Compound & Symmetry & Method & Result \\
\hline
HfRhAs & P63mc & ML-r2SCAN meta-GGA & bare plasma frequency ω_pl 1.3 eV \\
Zn5InNiPtRh6 & No. 189 & ML-r2SCAN meta-GGA & bare plasma frequency ω_pl 4.3 eV \\
Zr2Al2CuPt & No. 166 & ML-r2SCAN meta-GGA & bare plasma frequency ω_pl 3.5 eV \\
Nb2Cr4C3 & No. 51 & ML-r2SCAN meta-GGA & bare plasma frequency ω_pl 2.2 eV \\
NiIr2Cu & No. 123 & ML-r2SCAN meta-GGA & bare plasma frequency ω_pl 6.0 eV \\
Li2LaCu6B2IrRu & No. 5 & ML-r2SCAN meta-GGA & bare plasma frequency ω_pl 2.9 eV \\
Y2Co3NiAl4 & No. 146 & ML-r2SCAN meta-GGA & bare plasma frequency ω_pl 2.4 eV \\
Ni5As3 & No. 15 & ML-r2SCAN+rVV10, from the Fermi surface & mean plasma frequency 3.3 eV \\
Y10Si2SnCS5 & No. 121 & ML-r2SCAN meta-GGA & bare plasma frequency ω_pl 2.6 eV \\
Ba2CuZn4Ag3 & P-4m2 & ML-r2SCAN meta-GGA & bare plasma frequency ω_pl 4.3 eV \\
YCuAg2 & No. 63 & ML-r2SCAN meta-GGA & bare plasma frequency ω_pl 4.4 eV \\
MnRhNiAl & No. 216 & ML-r2SCAN meta-GGA & bare plasma frequency ω_pl 5.5 eV \\
Pd6Pt2Bi & No. 12 & ML-r2SCAN meta-GGA & bare plasma frequency ω_pl 3.6 eV \\
PaSe & No. 225 & ML-r2SCAN, from the Fermi surface & mean plasma frequency 4.6 eV \\
BaRhSn3 & No. 107 & ML-r2SCAN meta-GGA & bare plasma frequency ω_pl 3.9 eV \\
BaPdTlSi & Cmcm & ML-r2SCAN+rVV10 & bare plasma frequency ω_pl 3.9 eV \\
Ca2PtGa2 & No. 12 & ML-r2SCAN meta-GGA & bare plasma frequency ω_pl 3.5 eV \\
MgPt2Au3 & No. 191 & ML-r2SCAN meta-GGA & bare plasma frequency ω_pl 5.7 eV \\
Zr2AsN & R-3m & ML-r2SCAN meta-GGA & bare plasma frequency ω_pl 4.0 eV \\
Pt2CuAl4 & No. 166 & ML-r2SCAN meta-GGA & bare plasma frequency ω_pl 6.9 eV \\
Be3In2Cu9AgTe15 & No. 71 & ML-r2SCAN+rVV10 & bare plasma frequency ω_pl 2.4 eV \\
Hf7MnFe8Pt8 & No. 63 & ML-r2SCAN meta-GGA & bare plasma frequency ω_pl 2.9 eV \\
Li2YPu2O7 & I4/mmm & ML-r2SCAN, from the Fermi surface & mean plasma frequency 1.1 eV \\
Ba2CeN2 & No. 12 & ML-r2SCAN meta-GGA & bare plasma frequency ω_pl 1.5 eV \\
ScPt5Si & No. 123 & ML-r2SCAN meta-GGA & bare plasma frequency ω_pl 4.3 eV \\
Ba6Li2OBr6 & No. 148 & ML-r2SCAN meta-GGA & bare plasma frequency ω_pl 1.2 eV \\
Y2ZrTi2Zn25 & No. 119 & ML-r2SCAN meta-GGA & bare plasma frequency ω_pl 2.9 eV \\
V2WSi6 & No. 21 & ML-r2SCAN meta-GGA & bare plasma frequency ω_pl 2.2 eV \\
Sr2Hf5In4Ga5 & No. 2 & ML-r2SCAN meta-GGA & bare plasma frequency ω_pl 2.3 eV \\
Pd5Pt4Al4 & No. 87 & ML-r2SCAN meta-GGA & bare plasma frequency ω_pl 4.4 eV \\
Al2Sc14Te9 & I4/m & ML-r2SCAN meta-GGA & bare plasma frequency ω_pl 1.9 eV \\
Y2Rh3S & No. 166 & ML-r2SCAN meta-GGA & bare plasma frequency ω_pl 4.3 eV \\